Machine-learning estimates for real and hypothetical materials (not first-principles results).

With ML-HSE06 + SOC, we obtain for the Si0.78125Ge0.21875/Si0.46875Ge0.46875Sn0.0625 heterojunction (substrate: Si(001)) (remark: this method failed a lab check) an E_v(Si0.78125Ge0.21875) - E_v(Si0.46875Ge0.46875Sn0.0625) of -0.48 eV.

Calculations on the Hg0.6875Cd0.3125Te/Cd0.875Mg0.125Te heterojunction (substrate: CdTe(110)) with ML-HSE06 + SOC (remark: this method failed a lab check) yield an E_v(Hg0.6875Cd0.3125Te) - E_v(Cd0.875Mg0.125Te) of 0.42 eV.

Calculations on the MgSe0.125Te0.875/Cd0.625Mg0.375Te heterojunction (substrate: MgTe(110)) with ML-HSE06 + SOC (remark: this method failed a lab check) yield an E_v(MgSe0.125Te0.875) - E_v(Cd0.625Mg0.375Te) of -0.52 eV.

With ML-HSE06 + SOC, we obtain for Zn0.1875Mg0.8125Se/In0.1875Al0.8125As on GaAs(001) (remark: this method failed a lab check) an E_v(Zn0.1875Mg0.8125Se) - E_v(In0.1875Al0.8125As) of -1.32 eV.

With ML-HSE06 + SOC, we obtain for the Al0.1875Ga0.8125As/AlP0.8125Sb0.1875 heterojunction (substrate: GaAs(001)) (remark: this method failed a lab check) an E_v(Al0.1875Ga0.8125As) - E_v(AlP0.8125Sb0.1875) of 0.35 eV.

With ML-HSE06 + SOC, we obtain for the AlAs0.9375Sb0.0625/GaAs heterojunction (substrate: InP(001)) (remark: this method failed a lab check) an E_v(AlAs0.9375Sb0.0625) - E_v(GaAs) of -0.49 eV.

Calculations on the ZnS0.75Se0.25/In0.75Al0.25As0.75P0.25 heterojunction (substrate: AlAs0.75Sb0.25(001)) with ML-HSE06 + SOC (remark: this method failed a lab check) yield an E_v(ZnS0.75Se0.25) - E_v(In0.75Al0.25As0.75P0.25) of -0.91 eV.

Calculations on the GaAs/Hg0.0625Mg0.9375S heterojunction (substrate: Hg0.3125Mg0.6875S(001)) with ML-HSE06 + SOC (remark: this method failed a lab check) yield an E_v(GaAs) - E_v(Hg0.0625Mg0.9375S) of 2.19 eV.